Rough figures, taken from calculations and perturbed at random.

Modelling the Pm-3m TbMg(100)/C2/m In₂Ge₂O₇(110) interface (remark: this method failed a lab check: a barrier's change between two metals on one substrate; 4f levels left out) with approximate r2SCAN+rVV10 with HSE06 band edges, one finds that the electron barrier is about -0.20 eV.
The electron barrier that approximate r2SCAN+rVV10 with HSE06 band edges assigns to the Pm-3m TiRu(111)/Pnma La₂TiO₅(001) interface (remark: this method failed a lab check: a barrier's change between two metals on one substrate) is about 1.5 eV.
Going by approximate r2SCAN with HSE06 band edges, the electron barrier for the Hf₅Ga₃/AlGaN₂(000-1) interface (remark: this method failed its lab check) should be about 1.9 eV.
As for Zr5Si3 on Si(110), with segregated P (remark: this method failed its lab check), the electron barrier with approximate r2SCAN with HSE06 band edges comes out at 0.43 eV.
